ML-r²SCAN with hybrid band edges predicts that an a-NdO1.09N0.27 gate dielectric on 4H-SiC (remark: a learned potential made the glass; this method failed a lab check; 4f levels left out) has a conduction-band edge of Nd1O1.09N0.27 above that of 4H-SiC of -0.41 eV.

ML-r²SCAN with hybrid band edges gives an a-BaSiO3 gate dielectric on monolayer WS2 (remark: a learned potential made the glass; this method failed a lab check) a conduction-band edge of BaSiO3 above that of WS2 of 3.24 eV.

ML-r²SCAN with hybrid band edges gives an a-Lu0.6Si0.4O1.7 gate dielectric on monolayer WS2 (remark: a learned potential made the glass; this method failed a lab check) a conduction-band edge of Lu0.6Si0.4O1.7 above that of WS2 of 2.52 eV.

ML-r²SCAN with hybrid band edges predicts that amorphous Sc1O1.29N0.14 on GaSb (remark: a learned potential made the glass; this method failed a lab check) has a conduction-band edge of Sc1O1.29N0.14 above that of GaSb of 2.02 eV.

ML-r²SCAN with hybrid band edges predicts that an a-Si0.9Ta0.1O1.25N0.53 gate dielectric on GaN (remark: a learned potential made the glass; this method failed a lab check) has a conduction-band edge of Si0.9Ta0.1O1.25N0.53 above that of GaN of 2.68 eV.

ML-r²SCAN with hybrid band edges, after melting in r²SCAN predicts that an a-Ga0.9Hf0.1O1.13N0.28 gate dielectric on Si (remark: this method failed a lab check) has a conduction-band edge of Ga0.9Hf0.1O1.13N0.28 above that of Si of -0.37 eV.

ML-r²SCAN with hybrid band edges, after melting in r²SCAN gives an a-Ga0.6Be0.4O0.79N0.34 gate dielectric on Si (remark: this method failed a lab check) a conduction-band edge of Ga0.6Be0.4O0.79N0.34 above that of Si of 0.24 eV.

ML-r²SCAN with hybrid band edges predicts that an a-Ta0.6Ti0.4O1.97N0.22 gate dielectric on 4H-SiC (remark: a learned potential made the glass; this method failed a lab check) has a conduction-band edge of Ta0.6Ti0.4O1.97N0.22 above that of 4H-SiC of -0.18 eV.

ML-r²SCAN with hybrid band edges predicts that an a-Ca0.9Hf0.1O1.1 gate dielectric on SiGe3 (remark: a learned potential made the glass; this method failed a lab check) has a conduction-band edge of Ca0.9Hf0.1O1.1 above that of SiGe3 of 1.86 eV.

ML-r²SCAN with hybrid band edges gives an a-Er0.5Sm0.5O1.09N0.27 gate dielectric on monolayer WS2 (remark: a learned potential made the glass; this method failed a lab check; 4f levels left out) a conduction-band edge of Er0.5Sm0.5O1.09N0.27 above that of WS2 of 2.54 eV.

ML-r²SCAN with hybrid band edges predicts that an a-Ga0.7Ta0.3O1.54N0.17 gate dielectric on InAs (remark: a learned potential made the glass; this method failed a lab check) has a conduction-band edge of Ga0.7Ta0.3O1.54N0.17 above that of InAs of 2.33 eV.

ML-r²SCAN with hybrid band edges gives an a-Nb0.9La0.1O2.4 gate dielectric on 4H-SiC (remark: a learned potential made the glass; this method failed a lab check) a conduction-band edge of Nb0.9La0.1O2.4 above that of 4H-SiC of -0.16 eV.

ML-r²SCAN with hybrid band edges predicts that an a-Si0.9Tb0.1O1.95 gate dielectric on Si (remark: a learned potential made the glass; this method failed a lab check; 4f levels left out) has a conduction-band edge of Si0.9Tb0.1O1.95 above that of Si of 2.81 eV.

ML-r²SCAN with hybrid band edges predicts that an a-Ti0.7Fe0.3O1.85 gate dielectric on monolayer MoTe2 (remark: a learned potential made the glass; this method failed a lab check) has a conduction-band edge of Ti0.7Fe0.3O1.85 above that of MoTe2 of 0.00 eV.

ML-r²SCAN with hybrid band edges gives an a-Tb0.7Hf0.3ON0.43 gate dielectric on GaN (remark: a learned potential made the glass; this method failed a lab check; 4f levels left out) a conduction-band edge of Tb0.7Hf0.3O1N0.43 above that of GaN of 1.07 eV.

ML-r²SCAN with hybrid band edges gives an a-La0.6Y0.4O1.5 gate dielectric on monolayer WSe2 (remark: a learned potential made the glass; this method failed a lab check) a conduction-band edge of La0.6Y0.4O1.5 above that of WSe2 of 3.01 eV.

ML-r²SCAN with hybrid band edges predicts that amorphous Si0.8Sc0.2O1.9 on In2AsP (remark: a learned potential made the glass; this method failed a lab check) has a conduction-band edge of Si0.8Sc0.2O1.9 above that of In2AsP of 4.54 eV.

ML-r²SCAN with hybrid band edges predicts that amorphous Y0.8Ga0.2O1.5 on SiGe (remark: a learned potential made the glass; this method failed a lab check) has a conduction-band edge of Y0.8Ga0.2O1.5 above that of SiGe of 1.74 eV.

ML-r²SCAN with hybrid band edges predicts that an a-Tm0.7Al0.3O1.5 gate dielectric on monolayer WSe2 (remark: a learned potential made the glass; this method failed a lab check; 4f levels left out) has a conduction-band edge of Tm0.7Al0.3O1.5 above that of WSe2 of 2.38 eV.

ML-r²SCAN with hybrid band edges predicts that amorphous TiO2 on monolayer MoTe2 (remark: a learned potential made the glass; this method failed a lab check) has a conduction-band edge of TiO2 above that of MoTe2 of -0.17 eV.

ML-r²SCAN with hybrid band edges predicts that an a-P0.8Al0.2O1.5 gate dielectric on Si (remark: a learned potential made the glass; this method failed a lab check) has a conduction-band edge of P0.8Al0.2O1.5 above that of Si of 3.58 eV.

ML-r²SCAN with hybrid band edges gives an a-Ga0.9Nb0.1O1.6 gate dielectric on monolayer WSe2 (remark: a learned potential made the glass; this method failed a lab check) a conduction-band edge of Ga0.9Nb0.1O1.6 above that of WSe2 of -0.39 eV.

ML-r²SCAN with hybrid band edges gives an a-Tm0.7B0.3O1.29N0.14 gate dielectric on monolayer MoS2 (remark: a learned potential made the glass; this method failed a lab check; 4f levels left out) a conduction-band edge of Tm0.7B0.3O1.29N0.14 above that of MoS2 of 3.22 eV.

ML-r²SCAN with hybrid band edges gives an a-Zr0.6La0.4O1.8 gate dielectric on InP (remark: a learned potential made the glass; this method failed a lab check) a conduction-band edge of Zr0.6La0.4O1.8 above that of InP of 2.40 eV.

ML-r²SCAN with hybrid band edges predicts that an a-Hf0.8Si0.2O2 gate dielectric on Ge (remark: a learned potential made the glass; this method failed a lab check) has a conduction-band edge of Hf0.8Si0.2O2 above that of Ge of 2.98 eV.

ML-r²SCAN with hybrid band edges predicts that an a-Ge0.9Nb0.1O2.05 gate dielectric on InGaAs2 (remark: a learned potential made the glass; this method failed a lab check) has a conduction-band edge of Ge0.9Nb0.1O2.05 above that of InGaAs2 of 1.88 eV.

ML-r²SCAN with hybrid band edges predicts that an a-Hf0.8Ba0.2O1.1N0.47 gate dielectric on Si (remark: a learned potential made the glass; this method failed a lab check) has a conduction-band edge of Hf0.8Ba0.2O1.1N0.47 above that of Si of 1.23 eV.

ML-r²SCAN with hybrid band edges gives amorphous Tm2O3 on InGaP2 (remark: a learned potential made the glass; this method failed a lab check; 4f levels left out) a conduction-band edge of Tm2O3 above that of InGaP2 of 1.68 eV.

ML-r²SCAN with hybrid band edges gives an a-Pr0.8Hf0.2O1.6 gate dielectric on monolayer MoS2 (remark: a learned potential made the glass; this method failed a lab check; 4f levels left out) a conduction-band edge of Pr0.8Hf0.2O1.6 above that of MoS2 of 3.55 eV.

ML-r²SCAN with hybrid band edges gives an a-La0.6Zr0.4O1.7 gate dielectric on GaN (remark: a learned potential made the glass; this method failed a lab check) a conduction-band edge of La0.6Zr0.4O1.7 above that of GaN of 1.72 eV.

ML-r²SCAN with hybrid band edges gives an a-Ti0.9B0.1O1.95 gate dielectric on monolayer MoTe2 (remark: a learned potential made the glass; this method failed a lab check) a conduction-band edge of Ti0.9B0.1O1.95 above that of MoTe2 of -0.12 eV.

ML-r²SCAN with hybrid band edges gives an a-AlYO3 gate dielectric on GaN (remark: a learned potential made the glass; this method failed a lab check) a conduction-band edge of AlYO3 above that of GaN of 1.90 eV.